We used a machine-learned model to estimate what the named method would give for every value below; these are not calculations or measurements. Some random noise has been added.

Surrogate HSE puts the binding energy (positive if they attract) (between neutral defects) for the H-Zn pair (H_O–Znᵢ) in rutile titanium dioxide at 1.8 eV.
The surrogate HSE value of the binding energy of the complex (> 0 is attractive) for neutral pair from neutral constituents for interstitial Al next to interstitial Mn in monoclinic HfO2 (P21/c) is -0.2 eV.
In surrogate HSE, the binding energy for neutral pair from neutral constituents (> 0 is attractive) associated with F on O's site next to Sb on Ge's site in alpha-quartz GeO2 (P3121) is 1.4 eV.
We report the surrogate HSE complex binding energy (neutral pair from neutral constituents, energy cost of separating the pair) for Al on Zn's site next to Re on Zn's site in zinc-blende ZnS (F-43m) as about 0.8 eV.
Surrogate HSE predicts the complex binding energy (neutral defects, positive means attraction) for the Se_O–Clᵢ complex in α-quartz germania to be about 0.88 eV.
Surrogate HSE predicts the pair binding energy (neutral defects, positive if bound) for Co incorporated on the Mg sublattice paired with Ti incorporated on the Mg sublattice in MgO to be 2.3 eV.
The surrogate HSE value of the pairing energy for neutral defects (positive means attraction) for a H atom occupying an As lattice site adjacent to a Se atom occupying an As lattice site in zinc-blende aluminum arsenide is 1.4 eV.
The value we adopt for the surrogate HSE E_bind (energy cost of separating the pair) for neutral defects of a complex of Li incorporated on the Zn sublattice and an interstitial F atom in zinc telluride is 1.01 eV.
In the case of H substituting for O paired with a Zn interstitial defect in rutile germanium dioxide, the binding energy (positive means attraction) for neutral defects from surrogate HSE is 1.9 eV.
For reference, the surrogate HSE binding energy (positive if they attract) (between neutral defects) for the Sc–Mo complex (Sc_Ti–Mo_i) in rutile titanium(IV) oxide is about 3.53 eV.
With the surrogate HSE functional, the pair binding energy (positive if bound) for neutral defects for the zirconium-cobalt pair (Zr$_\text{i}$–Co$_\text{i}$) in zincblende zinc sulphide (F$\bar{4}$3m) works out to 2.0 eV.
For Br on O's site next to Sr on Zn's site in wurtzite ZnO (P63mc), the surrogate HSE binding energy (positive if they attract) (between neutral defects) is 0.3 eV.
Density functional theory with surrogate HSE puts the Eb (neutral pair from neutral constituents, energy cost of separating the pair) for a vacancy of Te next to S on Te's site in zinc-blende CdTe (F-43m) at 0.2 eV.
[surrogate HSE] The binding energy E_b for neutral pair from neutral constituents (positive means attraction) for a defect pair of Al substituting for Zn and As substituting for Se (AlZn–AsSe) in cubic zinc selenide is about 3.0 eV.
